Estimates for ideal, clean interfaces

formula & functional & remark & result \\
\hline
P6422 TaSi2(10-10) on F-43m AlAs(110) & ML-r2SCAN+rVV10 & this method failed a lab check: work of separation & ideal work of separation (W$_{sep}$) 1.81 J/m² \\
Ga(010)/fluorite-type SrF$_{2}$(110) interface & ML-r2SCAN+rVV10 & this method failed a lab check: a work of adhesion's change between two substrates & separation work 0.42 J/m² \\
In(101)/Mo-terminated A15-type Mo$_{3}$Si(110) interface & ML-r2SCAN+rVV10 & this method has passed no lab check, and failed one on pairs that react & separation work 3 J/m² \\
WC(10-10) grown on Ta$_{3}$N$_{5}$(023) & ML-r2SCAN+rVV10 & this method failed a lab check: work of separation & ideal work of separation (W$_{sep}$) 2.24 J/m² \\
Fddd TiSi2(010) on Pm-3m ScAl3(111) & ML-r2SCAN+rVV10 & - & ideal work of separation (W$_{sep}$) 2.64 J/m² \\
Pna21 BeSiN2(100) on Pnma TlAgTe(101) & ML-r2SCAN+rVV10 & - & ideal work of separation (W$_{sep}$) 1.04 J/m² \\
Ir(111) grown on MgF$_{2}$(101) & ML-r2SCAN+rVV10 & this method failed a lab check: work of separation & ideal work of separation (W$_{sep}$) 0.73 J/m² \\
Pm-3m CsPbF3(100) on Cmce Ta3I7(001) & ML-r2SCAN+rVV10 & - & ideal work of separation (W$_{sep}$) 0.23 J/m² \\